Values estimated by a neural network (not simulated directly)

ML-r2SCAN run on MnCo2NiPt2 (P-3m1, trigonal) finished: μ_0M_s = 1.340 T
ML-r2SCAN shifted to the HSE06 gap run on CsHSOF4 (P2_1, monoclinic) finished: Δn(589 nm) = 0.043
ML-r2SCAN+rVV10 run on Ba9Bi3C2 (P-3m1, trigonal) finished: average speed of sound = 1.88 km s⁻¹
ML-r2SCAN run on AgAu14Sn (P4/mmm) finished: reflectance at 633 nm = 81.7 %
ML-r2SCAN run on Ta5La2 (C2/c, monoclinic) finished: ε_2 at 1.25 eV excluding the intraband (Drude) term = 37.4
ML-r2SCAN run on Sc2CrO6 (P321, trigonal) finished: binding energy per atom relative to free atoms (SOC included) = 6.01 eV/atom
ML-r2SCAN run on Sc2Au9In (P4/mmm) finished: density of electronic states at ε_F = 0.384 per eV per atom
ML-r2SCAN+U run on ZrNbO4 (Cmmm, orthorhombic) finished: electron m* (∥ c) = 1.09 mₑ
ML-r2SCAN run on CdNiSnSe4 (Imma, orthorhombic) finished: ε_2 at 0.75 eV excluding the intraband (Drude) term = 3.80
ML-r2SCAN run on V3Hf20B6 (Fm-3m, cubic) finished: average phonon wavenumber = 191 1/cm
ML-r2SCAN+U run on Na2Co(CO3)2 (I-4) finished: energy offset ΔE to the next same-spin valence band = 0.148 eV
ML-r2SCAN shifted to the HSE06 gap run on Cs4KMg4Fe2H21 (P3m1, trigonal) finished: direct optical absorption onset E_onset at 1 μm⁻¹ = 3.39 eV
ML-r2SCAN+U run on Sc2Zr3O8 (P1, triclinic) finished: ZPE = 65.4 meV per atom
ML-r2SCAN+rVV10 run on Mg3Te2S (Cc), (010) surface, from the bulk band edges finished: electron affinity = 3.16 eV
ML-r2SCAN run on ZrLaPt4 (F-43m) finished: lowest bulk plasmon energy = 11.9 eV
ML-r2SCAN+rVV10 shifted to the HSE06 gap run on NaInCl3 (P-31m, trigonal) finished: Abbe number V_d = 22.0
ML-r2SCAN+rVV10 run on SiS (silicon monosulfide) (R3m, rhombohedral) finished: average phonon wavenumber = 273 1/cm
ML-r2SCAN run on ZnHfRh2 (P4/mmm, tetragonal) finished: Poisson ratio = 0.320
ML-r2SCAN run on Te10MgBi5 (I422, tetragonal) finished: DOS at E_F with SOC = 0.422 per eV per atom
ML-r2SCAN run on Y3Mn3Zn12In2OsPd18 (Amm2) finished: ρλ product along the best axis = 17.6 ×10⁻¹⁶ Ω m²
ML-r2SCAN run on Rb2YScSe4 (P2/m, monoclinic) finished: birefringence δ = 0.304
ML-r2SCAN run on Ac3Ga5HfO14 (P321, trigonal) finished: largest shear piezoelectric strain coefficient = 6.1 pC/N
ML-r2SCAN + SOC run on Sc7Cr2AsBr12Cl6 (R-3, rhombohedral) finished: SOC-induced conduction-band spin splitting = 0.0 meV
ML-r2SCAN run on Mn2Os6Al (Cm, monoclinic) finished: μ_0M_s = 0.001 T
ML-r2SCAN run on La5Ru2Sn (I4/mcm, tetragonal) finished: reflectance at 550 nm = 56.3 %
ML-r2SCAN run on Zn5Pa (C2, monoclinic) finished: ε_2 at 0.75 eV excluding the intraband (Drude) term = 60
ML-r2SCAN+rVV10 run on C6H3Li2N3O7 (P2_1, monoclinic) finished: longitudinal wave velocity = 4.21 km s⁻¹
ML-r2SCAN run on Ru3RhSn2 (P6/mmm, hexagonal) finished: absorption cross section per unit volume of a small sphere in water from 700 to 1350 nm = 3.99 μm²/μm³
ML-r2SCAN shifted to the HSE06 gap run on Y7H2O7F5 (R3, rhombohedral) finished: n (E ∥ c, λ = 589 nm) = 1.84
ML-r2SCAN shifted to the HSE06 gap run on KNbGa2O6 (Pmn2_1, orthorhombic) finished: direct optical absorption onset E_onset at 10 μm⁻¹ = 5.64 eV
ML-r2SCAN run on Rh5Co4Ge (C2/m, monoclinic) finished: magnetic energy difference ΔE = E_other − E_FM (lowest-energy other order) = 38 meV per magnetic atom
ML-r2SCAN run on YAM (YAM), (011) slab finished: energy of filled surface states above the top of the valence band = 1.07 eV